Machine-learning estimates, not calculations

Crystal & Theory & W_sep [J/m^2] \\
\hline
film of rhombohedral IrF₃(101̄4) on monoclinic ScTaO₄(110) & ML-estimated r2SCAN+rVV10 & 2.66 \\
film of tetragonal CoSn₂(100) on TiSi₂(010) [Fddd] & ML-estimated r2SCAN+rVV10 & 2.23 \\